Learned estimates of DFT results for materials that may not exist

melt-quenched amorphous As0.34Ca0.32Se0.27Sb0.07 by ML-DFT-r2SCAN (remark: a learned potential made the glass) → static dielectric constant 17
amorphous Ta47Al36Hf17 oxide by ML-DFT-r2SCAN (remark: a learned potential made the glass) → static dielectric constant 14
amorphous In90Sn6Zn4 oxide by ML-DFT-r2SCAN (remark: a learned potential made the glass) → static dielectric constant 16
melt-quenched amorphous silicon titanium oxynitride (Si0.69Ti0.31O0.8N0.8) by ML-DFT-r2SCAN (remark: a learned potential made the glass) → static dielectric constant 11
melt-quenched amorphous silicon yttrium oxynitride (Si0.82Y0.18O0.639N0.847) by ML-DFT-r2SCAN (remark: a learned potential made the glass) → static dielectric constant 9
melt-quenched amorphous Ti0.8Al0.2Ox by ML-DFT-r2SCAN (remark: a learned potential made the glass) → static dielectric constant 25
melt-quenched amorphous Bi0.68Zn0.32Ox by ML-DFT-r2SCAN (remark: a learned potential made the glass) → static dielectric constant 22
melt-quenched amorphous Bi0.61Zr0.29Si0.1Ox by ML-DFT-r2SCAN (remark: a learned potential made the glass) → static dielectric constant 23
amorphous In43Ge24Se24W9 oxide by ML-DFT-r2SCAN (remark: a learned potential made the glass) → static dielectric constant 12
melt-quenched amorphous Zr0.62Mg0.38Ox by ML-DFT-r2SCAN (remark: a learned potential made the glass) → static dielectric constant 20
melt-quenched amorphous In0.55Ge0.25Sn0.2Ox by ML-DFT-r2SCAN (remark: a learned potential made the glass) → static dielectric constant 14
melt-quenched amorphous La0.56Ti0.24Zn0.11Nb0.09Ox by ML-DFT-r2SCAN (remark: a learned potential made the glass) → static dielectric constant 24
melt-quenched amorphous Sb0.53Te0.22Ge0.13As0.12 by ML-DFT-r2SCAN (remark: a learned potential made the glass) → static dielectric constant 40
melt-quenched amorphous La0.54Hf0.37B0.09Ox by ML-DFT-r2SCAN (remark: a learned potential made the glass) → static dielectric constant 22
amorphous Si32H24N44 at 2.247 g/cm³ by ML-DFT-r2SCAN (remark: a learned potential made the glass) → static dielectric constant 5.8
melt-quenched amorphous Ta0.48Zr0.29Hf0.13Ga0.1Ox by ML-DFT-r2SCAN (remark: a learned potential made the glass) → static dielectric constant 19